Approximate values: calculated results with some random noise added.

When Nb on Zr's site next to Si on Zr's site in monoclinic ZrO2 (P21/c) is treated with approximate PBE0, the transition level above valence band (0/-1) is 5.04 eV.
Next is the Si0.75Ge0.25/Si(110) heterojunction with Se on an interfacial Ge or Si site (sheet concentration of 1.19×10¹⁴ atoms/cm²) (remark: the alloy is an ordered stand-in), where approximate r2SCAN puts the segregation energy (from the interior of Si) at about -0.11 eV.
For Mg_i migration in ordered ferroelectric HfZrO4 (charge state +2), the upper bound on the migration barrier (in all three dimensions) expected from approximate r2SCAN is about 3.18 eV.
The electron barrier that approximate r²SCAN+rVV10 with HSE06 band edges assigns to Au(111) on SiO2(001) (α-cristobalite structure) is 3.94 eV.
The value we adopt for the approximate HSE06 transition level above valence band (+1/0) of the vacancy–H complex (V_W–H_i) in 2H-WSe2 is -0.04 eV.
